Surrogate-model predictions

molybdenum phosphide (101̄0) with a HoRh(110) overlayer; ML-predicted r²SCAN+rVV10; separation work: 3.42 J m-2
manganese telluride (101̄2) with a RbTmS₂(101̄1) overlayer; ML-predicted r²SCAN+rVV10; separation work: 0.53 J m-2
R-3m Tl2O(0001) on P63/mmc LaSeF(10-10); ML-predicted r²SCAN+rVV10; separation work: 0.28 J m-2
copper tantalum selenide (100) with a zirconium monotelluride (101̄0) overlayer; ML-predicted r²SCAN+rVV10 (remark: this method failed a lab check: work of separation); separation work: 0.64 J m-2
Zr(0001) on PbF2(111) (fluorite structure); ML-predicted r²SCAN+rVV10 (remark: this method failed a lab check: a work of adhesion's change between two substrates); ideal work of separation (W_sep): 2.27 J m-2
ruthenium diboride (210)/cobalt(0001) interface; ML-predicted r²SCAN+rVV10 (remark: this method has passed no lab check, and failed one on pairs that react); ideal work of separation (W_sep): 3.87 J m-2
barium fluoride (111) with a silver(III) oxide (110) overlayer; ML-predicted r²SCAN+rVV10; separation work: 0.73 J m-2
manganese sulfide (100) with a rubidium chloride (100) overlayer; ML-predicted r²SCAN+rVV10; separation work: 0.32 J m-2